Output of a DFT surrogate (not first-principles results):

Na2CrMoO4 (P2/m)
functional: ML-r²SCAN+U
remark: without LO-TO splitting
highest-frequency Γ mode without LO–TO splitting: 603 cm⁻¹

NaLiB2C2 (I4/mmm)
functional: ML-r2SCAN
bulk modulus B0: 132 GPa

Zn3Si (Pnma)
functional: ML-r2SCAN
remark: without LO-TO splitting
highest-frequency Γ mode without LO–TO splitting: 325 cm⁻¹

Sb(01-12)/ML SnSe2
functional: ML-r²SCAN+rVV10
Wad (unrelaxed): 0.38 J/m²

CuPd(110) on SrO(110) (rock salt structure)
functional: ML-r²SCAN+rVV10 with HSE06 band edges
electron Schottky barrier: 2.20 eV

Y2HfGe4Si8O4 (R-3m), temperature: 300
functional: ML-r2SCAN
direction-averaged phonon thermal conductivity of the isotopically pure crystal at 300 K from the Boltzmann transport equation with r2SCAN: 16.9 W m⁻¹ K⁻¹

a-Si0.83Y0.17O1.67N0.16
functional: ML-HSE06
remark: a learned potential made the glass
predicted band gap including tail states: 5.11 eV

zinc-blende ZnTe(110) on tetragonal Cu2CdSnS4(001)
functional: ML-r²SCAN+rVV10 with HSE06 band edges
valence band offset ΔEv (positive if lower in the substrate): -0.31 eV

amorphous Mg47As35Ta9Al9 oxide
functional: ML-r2SCAN
remark: a learned potential made the glass
energy of formation: -2.62 eV/atom

YCr5NiGe2 (Cm), neutral Ni vacancy (VNi), nickel chemical potential at its upper limit
functional: ML-r2SCAN
defect formation energy: 1.58 eV

CsAg2InS3 (P21/c), at a temperature of 300 K
functional: ML-r²SCAN+rVV10
κL (isotopically pure): 0.33 W m⁻¹ K⁻¹

largely disordered Re3Ca on amorphous HfO2
functional: ML-r2SCAN
remark: a learned potential made the glass
W_sep (unrelaxed): 3.91 J/m²

Ge2B3IrPd2Au4 (I-4)
functional: ML-r2SCAN
shear modulus of elasticity: 37.0 GPa

Pr6Cd4Ni5S20 (Cmcm)
functional: ML-r²SCAN+U
remark: without LO-TO splitting
highest-frequency Γ mode without LO–TO splitting: 392 cm⁻¹

InAs/In0.3125Ga0.6875As0.4375Sb0.5625, coherently strained to (001)-oriented GaP0.1875Sb0.8125
functional: ML-HSE06 + spin-orbit coupling
remark: this method failed a lab check
conduction band offset ΔEc (positive if lower in the first layer): 0.49 eV

Na2CeN2 (P-3m1)
functional: ML-r2SCAN
remark: without LO-TO splitting
highest-frequency Γ mode without LO–TO splitting: 460 cm⁻¹

a-Se79Si15Sb6
functional: ML-r²SCAN+D3
remark: a learned potential made the glass
energy of formation: -0.16 eV/atom

double-layer LaSe
functional: ML-r²SCAN+rVV10
remark: this method failed a lab check
work of adhesion (Wad): 0.347 J/m²

Be2SiON2 (Pmc21)
functional: ML-r2SCAN
ε∞ (r2SCAN): 3.78

Ni(001)/ZnF2(110) stack
functional: ML-r²SCAN+rVV10
remark: this method failed a lab check
separation work: 1.00 J/m²

Ca2Al2Hf2O9 (Pbcn)
functional: ML-r2SCAN
bulk modulus B0: 134 GPa

a-ZrO2-Ga2O3-Al2O3 (28.3 mol% Ga2O3 and 9.7 mol% Al2O3, balance ZrO2)
functional: ML-r2SCAN
remark: a learned potential made the glass
static dielectric constant: 16.2

Ca2Y3Cd6Fe3Se17 (P-1), Fe self-interstitial (Fe_i), Δμ at the growth limit of lowest defect ΔHf
functional: ML-r²SCAN+rVV10 with HSE06 band edges
remark: further charges may be stable
formation energy with the Fermi level at midgap: 1.22 eV

Na4InAl2Ge3O12Br (Cc)
functional: ML-HSE06
predicted bandgap: 4.87 eV

ScAl3/InAs(001) metal-semiconductor junction
functional: ML-r²SCAN with HSE06 band edges
remark: this method failed a lab check
electron Schottky barrier: -0.55 eV

Sr2InTaO6 (C2/m), Y substitutional on Sr (YSr)
functional: ML-r²SCAN with HSE06 band edges
remark: further charges may be stable
E(-/0) - E_VBM: 5.21 eV

AcCu7Co6O14 (R-3), (12-32) surface
functional: ML-r2SCAN
IP: 4.29 eV

Ca2C12Si (P-3m1)
functional: ML-r2SCAN
predicted bandgap: 0.00 eV

Re(10-10)/ML ZrNCl
functional: ML-r²SCAN+rVV10
Wad (unrelaxed): 0.56 J/m²

RbAu (P63/mmc), (10-11) surface
functional: ML-r2SCAN
IP: 2.98 eV

SnY (Pm-3m)
functional: ML-r2SCAN
shear modulus of elasticity: 13.2 GPa

KFeZrS3 (Cmcm)
functional: ML-r2SCAN
remark: without LO-TO splitting
highest-frequency Γ mode without LO–TO splitting: 364 cm⁻¹